Estimates, from a fitted model

ML-estimated lattice constant c [nm]
LiGePt3 (P-62m): 0.391
trigonal terbium gallium silicide TbGa₂Si₂ (P3̄m1): 0.71
tetragonal calcium tin phosphide CaSnP (P4/nmm): 0.84
tetragonal lanthanum erbium vanadium oxide La₀.₆Er₀.₄VO₄ (I4₁/amd): 0.66
tetragonal Nd₂SbN (P4/nmm): 0.94
hexagonal Ba-Mg-Pb compound BaMgPb (P6₃/mmc): 0.95
tetragonal Sr₁₇Ho₁₆Zn₈Pt₄O₅₇ (I4/m): 0.54
tetragonal copper bismuth oxide CuBiO₂ (I4̄2d): 1.04
hexagonal titanium tantalum aluminum carbide Ti₄.₅₄Ta₀.₄₆AlC₄ (P6₃/mmc): 2.57
tetragonal SrCo₂Ge₁.₉₈Pb₀.₀₂ (I4/mmm): 1.16
Ba3BiS4Cl (I4/mcm): 1.36
rhombohedral lanthanum aluminum cobalt oxide La₂AlCoO₆ (R3̄): 1.38
Pr2CdHgS5 (I4/mcm): 1.21
tetragonal gold palladium arsenide AuPd₄As₂ (P4₂/mnm): 0.55
rhombohedral GeBiSe₃ (R3̄): 2.28
tetragonal lutetium zirconium silicide LuZrSi (P4/nmm): 0.77
tetragonal La-Mg-Al compound LaMg₂Al₂ (I4/mmm): 1.21
hexagonal sodium lead sulfide Na₆PbS₄ (P6₃mc): 0.79
rhombohedral CdFe₂Sb₂(AsO₄)₆ (R3̄): 1.57
Na4OsS5 (I4/m): 0.78
SrRu1.54Mn0.46P2 (I4/mmm): 1.22
Sc6CoGe2 (P-62m): 0.396
tetragonal La-Ga-Cu compound LaGa₅.₈₂Cu₆.₁₈ (I4/mmm): 0.81
Tl4CuI6 (P4/mnc): 0.98